# A fitted model's guesses for known or invented materials

When scheelite-type silver(I) perrhenate is calculated with ML-r²SCAN, the average electron effective mass is 1.44 m_0.
When monoclinic Au1 La3 O6 (Cm) is calculated with ML-r²SCAN, the average electron effective mass is 1.79 m_0.
We ran ML-r2SCAN+U on triclinic Fe3 O40 V21 (P-1) and found that its average electron effective mass is 10.5 m_0.
We ran ML-r²SCAN on monoclinic Au1 Cu2 Ge1 P4 Rb8 (Pm) and found that its average electron effective mass is 0.81 m_0.
We ran ML-r²SCAN on Tm2Ge2O7 (P41212) and found that its average electron effective mass is 0.43 m_0.
We ran ML-r²SCAN on rhombohedral In1 Se1 Te1 Y1 (R3m) and found that its average electron effective mass is 0.76 m_0.
We ran ML-r2SCAN+U on monoclinic Bi1 Cl1 Mo1 O4 (P2_1/c) and found that its average electron effective mass is 2.16 m_0.
When rhombohedral Br8 Mg1 Rb3 Tl3 (R-3m) is calculated with ML-r2SCAN+rVV10, the average electron effective mass is 0.61 m_0.
When orthorhombic Cs1 O2 Ru1 (Cmcm) is calculated with ML-r²SCAN, the average electron effective mass is 10.6 m_0.
When BaTb2ZnO5 (Pnma) is calculated with ML-r²SCAN, the average electron effective mass is 1.01 m_0.
When triclinic Na2 O9 P3 Rb1 (P-1) is calculated with ML-r²SCAN, the average electron effective mass is 0.54 m_0.
We ran ML-r²SCAN on orthorhombic tellurium(VI) oxide (Pnma) and found that its average electron effective mass is 0.39 m_0.
When monoclinic Al1 Cl18 Ga2 Na3 Ta6 (Cm) is calculated with ML-r2SCAN+rVV10, the average electron effective mass is 6.1 m_0.
We ran ML-r2SCAN+rVV10 on triclinic Cl5 Fr1 I5 Pd1 Ra1 Rb4 (P-1) and found that its average electron effective mass is 4.9 m_0.
We ran ML-r2SCAN+rVV10 on triclinic C5H16Cl2O9P2Zn (P-1) and found that its average electron effective mass is 6.1 m_0.
We ran ML-r2SCAN+U on Sb7MoO8F16 (P321) and found that its average electron effective mass is 2.07 m_0.
When rhombohedral Br6 Na1 Rb1 Sr2 (R3) is calculated with ML-r2SCAN+rVV10, the average electron effective mass is 0.38 m_0.
When triclinic Mo1 S2 Se2 W1 (P-1) is calculated with ML-r²SCAN, the average electron effective mass is 0.62 m_0.
When B22H16N2Te2 (P-1) is calculated with ML-r2SCAN+rVV10, the average electron effective mass is 3.6 m_0.
When Cs2K3RbLi3F9 (P-1) is calculated with ML-r²SCAN, the average electron effective mass is 0.55 m_0.
When triclinic Mg1 Na3 Nb2 O6 (P1) is calculated with ML-r2SCAN+U, the average electron effective mass is 2.41 m_0.
When Cu2FeLaS4 (Ama2) is calculated with ML-r²SCAN, the average electron effective mass is 9.5 m_0.
When monoclinic Cs1 S6 Sc1 Zr2 (C2/c) is calculated with ML-r²SCAN, the average electron effective mass is 1.39 m_0.
We ran ML-r2SCAN+rVV10 on Ge2TeS3 (Cm) and found that its average electron effective mass is 0.56 m_0.